Machine-learning estimates, not calculations

## Mg(0001) on W2C(111) (ζ-Fe2N structure)
ML-estimated r²SCAN+rVV10 results
remark: this method has passed no lab check, and failed one on pairs that react
interfacial work of separation: 2.48 J/m2

## tetragonal W<sub>5</sub>Si<sub>3</sub> (110)/cubic Pb (111)
ML-estimated r²SCAN+rVV10 results
interfacial work of separation: 2.25 J/m2

## Cmc21 BaZnF4(110) on P31c Si3N4(10-10)
ML-estimated r²SCAN+rVV10 results
interfacial work of separation: 1.94 J/m2

## cubic RhSi (100)/trigonal PtSe<sub>2</sub> (0001)
ML-estimated r²SCAN+rVV10 results
interfacial work of separation: 0.97 J/m2

## monoclinic Cu<sub>6</sub>Sn<sub>5</sub> (100)/cubic Mo<sub>3</sub>Ga (110)
ML-estimated r²SCAN+rVV10 results
interfacial work of separation: 3.97 J/m2

## orthorhombic K<sub>2</sub>SO<sub>4</sub> (100)/tetragonal Cu<sub>2</sub>ZnGeSe<sub>4</sub> (103)
ML-estimated r²SCAN+rVV10 results
interfacial work of separation: 0.47 J/m2

## Fm-3m NaBr(100) on R-3m Ba2NF(01-12)
ML-estimated r²SCAN+rVV10 results
interfacial work of separation: 0.27 J/m2

## cubic K (100)/tetragonal NaMgAs (101)
ML-estimated r²SCAN+rVV10 results
remark: this method failed a lab check: work of separation
interfacial work of separation: 0.39 J/m2

## rhombohedral RhF<sub>3</sub> (01-12)/tetragonal Ca<sub>3</sub>BN<sub>3</sub> (110)
ML-estimated r²SCAN+rVV10 results
interfacial work of separation: 1.74 J/m2

## tetragonal NbP (103)/trigonal MgBr<sub>2</sub> (0001)
ML-estimated r²SCAN+rVV10 results
remark: this method failed a lab check: work of separation
interfacial work of separation: 0.22 J/m2

## P42/ncm AuBr(001) on Pnma BaCl2(100)
ML-estimated r²SCAN+rVV10 results
interfacial work of separation: 0.15 J/m2

## cubic TiC (100)/cubic ScNi<sub>2</sub> (100)
ML-estimated r²SCAN+rVV10 results
interfacial work of separation: 3.1 J/m2

## Ag (001)/YTaO<sub>4</sub> (010) (M′-fergusonite structure) interface
ML-estimated r²SCAN+rVV10 results
remark: this method failed a lab check: a work of adhesion's change between two substrates
interfacial work of separation: 0.63 J/m2

## cubic LuMg (111)/cubic NaI (100)
ML-estimated r²SCAN+rVV10 results
remark: this method failed a lab check: work of separation
interfacial work of separation: 0.57 J/m2

## orthorhombic PtGe (001)/trigonal Ho<sub>2</sub>O<sub>2</sub>Se (01-11)
ML-estimated r²SCAN+rVV10 results
remark: this method failed a lab check: work of separation
interfacial work of separation: 0.99 J/m2

## orthorhombic ZnSiN<sub>2</sub> (100)/orthorhombic CsCuO (010)
ML-estimated r²SCAN+rVV10 results
interfacial work of separation: 0.8 J/m2

## Im-3m Na(110) on P42/nmc Nb4O5(101)
ML-estimated r²SCAN+rVV10 results
interfacial work of separation: 1.2 J/m2

## hexagonal Mo<sub>2</sub>GaC (0001)/tetragonal Hf<sub>2</sub>Ge (101)
ML-estimated r²SCAN+rVV10 results
interfacial work of separation: 4.39 J/m2

## orthorhombic CaAg (001)/cubic Yb (110)
ML-estimated r²SCAN+rVV10 results
interfacial work of separation: 1.41 J/m2

## trigonal PtSe<sub>2</sub> (0001)/cubic ZnS (111)A
ML-estimated r²SCAN+rVV10 results
remark: this method failed a lab check: work of separation
interfacial work of separation: 0.4 J/m2

## orthorhombic Sr<sub>2</sub>Nb<sub>2</sub>O<sub>7</sub> (010)/orthorhombic SrBi<sub>2</sub>Ta<sub>2</sub>O<sub>9</sub> (100)
ML-estimated r²SCAN+rVV10 results
interfacial work of separation: 0.82 J/m2

## rhombohedral PdCoO<sub>2</sub> (01-12)/monoclinic Bi<sub>2</sub>O<sub>3</sub> (010)
ML-estimated r²SCAN+rVV10 results
remark: this method failed a lab check: work of separation
interfacial work of separation: 0.55 J/m2

## Fd-3m LaNi2(100) on Pnma NdBO3(101)
ML-estimated r²SCAN+rVV10 results
remark: this method failed a lab check: work of separation
interfacial work of separation: 1.49 J/m2

## C2/m TaSb2(20-1) on R-3m Bi3Se4(0001)
ML-estimated r²SCAN+rVV10 results
interfacial work of separation: 0.32 J/m2

## Fm-3m PbF2(110) on Ama2 Sr2GeSe4(100)
ML-estimated r²SCAN+rVV10 results
interfacial work of separation: 0.58 J/m2

## hexagonal NbAu<sub>2</sub> (11-20)/cubic PdCu<sub>3</sub> (100)
ML-estimated r²SCAN+rVV10 results
interfacial work of separation: 3.8 J/m2

## orthorhombic CuSbS<sub>2</sub> (100)/orthorhombic BiCuS<sub>2</sub> (100)
ML-estimated r²SCAN+rVV10 results
interfacial work of separation: 0.68 J/m2

## rhombohedral GeTe (11-20)/tetragonal HfO<sub>2</sub> (001)
ML-estimated r²SCAN+rVV10 results
interfacial work of separation: 0.36 J/m2

## orthorhombic AuSn<sub>4</sub> (001)/hexagonal MoP (0001)
ML-estimated r²SCAN+rVV10 results
interfacial work of separation: 3.16 J/m2

## cubic Au (111)/cubic ThO<sub>2</sub> (111)
ML-estimated r²SCAN+rVV10 results
remark: this method failed a lab check: work of separation
interfacial work of separation: 0.85 J/m2

## tetragonal SeO<sub>2</sub> (100)/rhombohedral BiI<sub>3</sub> (01-12)
ML-estimated r²SCAN+rVV10 results
interfacial work of separation: 0.23 J/m2

## orthorhombic W<sub>2</sub>C (010)/cubic K<sub>2</sub>S (111)
ML-estimated r²SCAN+rVV10 results
remark: this method failed a lab check: work of separation
interfacial work of separation: 1.14 J/m2